Machine-learning estimates for known or invented materials.

ML-DFT-r2SCAN run on Mn3FeCu3Pt in P3 (remark: probably metallic, and in good metals electrons carry most of the heat) finished: minimum lattice thermal conductivity κ_min = 0.94 W/(m·K)
ML-r²SCAN+U run on Sr2Co(BO3)2 in R3m finished: minimum lattice thermal conductivity κ_min = 1.27 W/(m·K)
ML-DFT-r2SCAN run on Mg2NbIr2 in Cmmm (remark: probably metallic, and in good metals electrons carry most of the heat) finished: minimum lattice thermal conductivity κ_min = 0.769 W/(m·K)
ML-DFT-r2SCAN run on Ti3Ag in Cmcm (remark: probably metallic, and in good metals electrons carry most of the heat) finished: minimum lattice thermal conductivity κ_min = 0.87 W/(m·K)
ML-DFT-r2SCAN run on Mn6OF11 in C2 finished: minimum lattice thermal conductivity κ_min = 1.16 W/(m·K)
ML-DFT-r2SCAN run on Ni5Sn3 in C2/c (remark: probably metallic, and in good metals electrons carry most of the heat) finished: minimum lattice thermal conductivity κ_min = 0.93 W/(m·K)
ML-DFT-r2SCAN run on TiV7 in Fm-3m (remark: probably metallic, and in good metals electrons carry most of the heat) finished: minimum lattice thermal conductivity κ_min = 1.00 W/(m·K)
ML-DFT-r2SCAN run on Zr7Si14C7N8 in R-3 (remark: probably metallic, and in good metals electrons carry most of the heat) finished: minimum lattice thermal conductivity κ_min = 2.08 W/(m·K)
ML-r²SCAN+rVV10 run on La8Bi3Te4S in R-3m (remark: probably metallic, and in good metals electrons carry most of the heat) finished: minimum lattice thermal conductivity κ_min = 0.428 W/(m·K)
ML-DFT-r2SCAN run on Ba2Y2ZnIn3Ga3Ag2 in P3m1 (remark: probably metallic, and in good metals electrons carry most of the heat) finished: minimum lattice thermal conductivity κ_min = 0.520 W/(m·K)
ML-r²SCAN+rVV10 run on Si14H18Br2I2N2 in P-1 finished: minimum lattice thermal conductivity κ_min = 0.520 W/(m·K)
ML-r²SCAN+rVV10 run on SbBr3F2 in I-4 finished: minimum lattice thermal conductivity κ_min = 0.261 W/(m·K)
ML-DFT-r2SCAN run on Sr3AgTe3 in C2/m finished: minimum lattice thermal conductivity κ_min = 0.368 W/(m·K)
ML-DFT-r2SCAN run on Ca4Fe3Pt3Pb6 in R-3m (remark: probably metallic, and in good metals electrons carry most of the heat) finished: minimum lattice thermal conductivity κ_min = 0.442 W/(m·K)
ML-DFT-r2SCAN run on Ti6GaC3 in P21/m (remark: probably metallic, and in good metals electrons carry most of the heat) finished: minimum lattice thermal conductivity κ_min = 1.54 W/(m·K)
ML-DFT-r2SCAN run on ThPt8P2 in C2/m (remark: probably metallic, and in good metals electrons carry most of the heat) finished: minimum lattice thermal conductivity κ_min = 0.648 W/(m·K)
ML-DFT-r2SCAN run on Ca2Al9Au in P4/mmm (remark: probably metallic, and in good metals electrons carry most of the heat) finished: minimum lattice thermal conductivity κ_min = 0.92 W/(m·K)
ML-DFT-r2SCAN run on Li2AuAl in F-43m (remark: probably metallic, and in good metals electrons carry most of the heat) finished: minimum lattice thermal conductivity κ_min = 0.814 W/(m·K)
ML-r²SCAN+rVV10 run on RbGdSiS4 in P212121 finished: minimum lattice thermal conductivity κ_min = 0.495 W/(m·K)
ML-DFT-r2SCAN run on RhBaIn4 in P4/mmm (remark: probably metallic, and in good metals electrons carry most of the heat) finished: minimum lattice thermal conductivity κ_min = 0.445 W/(m·K)
ML-DFT-r2SCAN run on Y6SbAs2P3 in C2/m (remark: probably metallic, and in good metals electrons carry most of the heat) finished: minimum lattice thermal conductivity κ_min = 0.805 W/(m·K)
ML-DFT-r2SCAN run on Sc2TaInSi3Ir4 in P1 (remark: probably metallic, and in good metals electrons carry most of the heat) finished: minimum lattice thermal conductivity κ_min = 0.90 W/(m·K)
ML-DFT-r2SCAN run on Ra3In6Cu2Bi2O16 in P-1 finished: minimum lattice thermal conductivity κ_min = 0.785 W/(m·K)
ML-DFT-r2SCAN run on Rb3Nb(O2)4 in I-42m finished: minimum lattice thermal conductivity κ_min = 0.662 W/(m·K)
ML-DFT-r2SCAN run on ZnMg2TeO6 in P1 finished: minimum lattice thermal conductivity κ_min = 1.57 W/(m·K)
ML-DFT-r2SCAN run on Y3CBi in Cmcm (remark: probably metallic, and in good metals electrons carry most of the heat) finished: minimum lattice thermal conductivity κ_min = 0.647 W/(m·K)
ML-DFT-r2SCAN run on LaNi4Pt in Cmmm (remark: probably metallic, and in good metals electrons carry most of the heat) finished: minimum lattice thermal conductivity κ_min = 0.91 W/(m·K)
ML-DFT-r2SCAN run on Sr7Ca5Zr2ZnRh in P4/mmm (remark: probably metallic, and in good metals electrons carry most of the heat) finished: minimum lattice thermal conductivity κ_min = 0.340 W/(m·K)
ML-r²SCAN+rVV10 run on Pb3YTe4 in Cmmm (remark: probably metallic, and in good metals electrons carry most of the heat) finished: minimum lattice thermal conductivity κ_min = 0.347 W/(m·K)
ML-r²SCAN+rVV10 run on SbTe6P3 in P2 finished: minimum lattice thermal conductivity κ_min = 0.301 W/(m·K)
ML-DFT-r2SCAN run on Sr2Rh3IrAl4 in Imm2 (remark: probably metallic, and in good metals electrons carry most of the heat) finished: minimum lattice thermal conductivity κ_min = 0.746 W/(m·K)
ML-r²SCAN+rVV10 run on ZnAu2F8 in P-1 finished: minimum lattice thermal conductivity κ_min = 0.582 W/(m·K)